{"formula": "Mn2FeNbO6", "sg": "R3", "xc": "ML-r²SCAN+U", "Debye temperature from the mean phonon frequency [K]": 639}
{"formula": "Ca7Ni3", "sg": "P63mc", "xc": "ML-r²SCAN", "Debye temperature from the mean phonon frequency [K]": 242}
{"formula": "K3Na3Bi2P2O14", "sg": "Imma", "xc": "ML-r²SCAN", "Debye temperature from the mean phonon frequency [K]": 684}
{"formula": "Ga2Mo3O12", "sg": "Pbcn", "xc": "ML-r²SCAN", "Debye temperature from the mean phonon frequency [K]": 764}